Estimated by a model fitted to DFT

| Formula | Theory | Remark | Work of separation [J/m²] |
|---|---|---|---|
| bcc Nb(110)/trigonal SiTe2(10-10) stack | estimated r²SCAN+rVV10 | - | 2.94 |
| Co(0001) on B-ended Ta2B(001) (CuAl2 structure) | estimated r²SCAN+rVV10 | this method has passed no lab check, and failed one on pairs that react | 4.83 |
| orthorhombic Ru5Si3(010)/tetragonal LaCuOS(001) stack | estimated r²SCAN+rVV10 | this method failed a lab check: work of separation | 2.68 |
| I4/mcm SrS2(112) on P4/nmm ThOSe(001) | estimated r²SCAN+rVV10 | - | 0.44 |
| P63/mmc Ti2AlC(0001) on R-3c Ni3C(10-14) | estimated r²SCAN+rVV10 | - | 5.07 |
| P63/mmc Ta4AlC3(0001) on I-42m Cu2CdGeTe4(103) | estimated r²SCAN+rVV10 | this method failed a lab check: work of separation | 2.83 |
| cubic AuZn(100)/cubic PbTe(100) stack | estimated r²SCAN+rVV10 | this method failed a lab check: work of separation | 1.12 |
| P-62m Pt2Ge(10-10) on Immm Rb2PtS2(001) | estimated r²SCAN+rVV10 | this method failed a lab check: work of separation | 0.59 |
| Fm-3m Au(111) on R3m BaTiO3(11-20) | estimated r²SCAN+rVV10 | this method failed a lab check: work of separation | 0.73 |
| cubic YSb(100)/tetragonal CoPt(100) stack | estimated r²SCAN+rVV10 | - | 2.71 |
| P4/nmm PrSF(001) on Fm-3m Na2Se(110) | estimated r²SCAN+rVV10 | - | 0.5 |
| orthorhombic NbB(010)/cubic YSe(100) stack | estimated r²SCAN+rVV10 | - | 1.99 |